Surrogate-model predictions

compound, functional, remark, result
P63/mcm Sc5Si3(0001) on P6/mmm TiB2(0001), ML-estimated r2SCAN+rVV10, -, work per unit area to separate the interface into two free surfaces 4.04 J/m^2
Ta₂GaC (0001) covered by V₃Ge (111), ML-estimated r2SCAN+rVV10, -, work per unit area to separate the interface into two free surfaces 4.5 J/m^2
Ta₂B (101) covered by MgAu (111), ML-estimated r2SCAN+rVV10, -, work per unit area to separate the interface into two free surfaces 2.91 J/m^2
I4mm BaSrTi2O6(110) [perovskite (100)] on Fm-3m NaCl(100), ML-estimated r2SCAN+rVV10, -, work per unit area to separate the interface into two free surfaces 1.09 J/m^2
Bi (011̄5) covered by Fe (100), ML-estimated r2SCAN+rVV10, -, work per unit area to separate the interface into two free surfaces 1.96 J/m^2
Bi (0001) covered by Rh (100), ML-estimated r2SCAN+rVV10, -, work per unit area to separate the interface into two free surfaces 2.49 J/m^2
TiRu (100) covered by Au (100), ML-estimated r2SCAN+rVV10, -, work per unit area to separate the interface into two free surfaces 4.09 J/m^2
CuZn (110)–Y₂Si₂O₇ (111) interface, ML-estimated r2SCAN+rVV10, this method failed a lab check: a work of adhesion's change between two substrates, reversible work per unit area to separate the interface into two free surfaces 0.76 J/m^2
Ni (001)–SrVO₃ (110) interface, ML-estimated r2SCAN+rVV10, "this method has passed no lab check, and failed one on pairs that react", reversible work per unit area to separate the interface into two free surfaces 1.81 J/m^2
Pm-3m YPt3(111) on P-31c Ti3O(0001), ML-estimated r2SCAN+rVV10, -, work per unit area to separate the interface into two free surfaces 5.14 J/m^2
Fm-3m TaN(100) on I4/mmm Na4OI2(001), ML-estimated r2SCAN+rVV10, this method failed a lab check: work of separation, work per unit area to separate the interface into two free surfaces 0.45 J/m^2
Mo₃Al₂C (100) covered by MgCu₂ (100), ML-estimated r2SCAN+rVV10, -, work per unit area to separate the interface into two free surfaces 3.63 J/m^2
AgMg (110)–Al-terminated LiAlO₂ (101) interface, ML-estimated r2SCAN+rVV10, this method failed a lab check: a work of adhesion's change between two substrates, reversible work per unit area to separate the interface into two free surfaces 1.58 J/m^2
Fm-3m HoS(100) on P-62m TaN(10-11), ML-estimated r2SCAN+rVV10, -, work per unit area to separate the interface into two free surfaces 1.94 J/m^2
MgCu₂ (110) covered by CoAl (110), ML-estimated r2SCAN+rVV10, -, work per unit area to separate the interface into two free surfaces 3.31 J/m^2
P4132 Ta3Al2C(110) on Pm-3n Mo3Si(110), ML-estimated r2SCAN+rVV10, -, work per unit area to separate the interface into two free surfaces 5.38 J/m^2
KSnAs (101̄0) covered by Cr (100), ML-estimated r2SCAN+rVV10, this method failed a lab check: work of separation, work per unit area to separate the interface into two free surfaces 1.75 J/m^2
TbZn (111) covered by CoSi₂ (111), ML-estimated r2SCAN+rVV10, -, work per unit area to separate the interface into two free surfaces 3.02 J/m^2
Ba(110) on OsB2(210) (ruthenium diboride structure), ML-estimated r2SCAN+rVV10, "this method has passed no lab check, and failed one on pairs that react", reversible work per unit area to separate the interface into two free surfaces 2.12 J/m^2
Bi₂MgO₆ (101) covered by MgSiN₂ (010), ML-estimated r2SCAN+rVV10, -, work per unit area to separate the interface into two free surfaces 3.31 J/m^2
Im-3m Na(100) on Pnma SrHfO3(010), ML-estimated r2SCAN+rVV10, this method failed a lab check: work of separation, work per unit area to separate the interface into two free surfaces 0.96 J/m^2
P-6m2 LiPd(10-11) on Fm-3m TbAs(100), ML-estimated r2SCAN+rVV10, -, work per unit area to separate the interface into two free surfaces 1.75 J/m^2
PdTe (0001) covered by TmMg (110), ML-estimated r2SCAN+rVV10, -, work per unit area to separate the interface into two free surfaces 3.12 J/m^2
I4/mmm In(110) on I41/amd TbAsO4(110), ML-estimated r2SCAN+rVV10, this method failed a lab check: work of separation, work per unit area to separate the interface into two free surfaces 0.53 J/m^2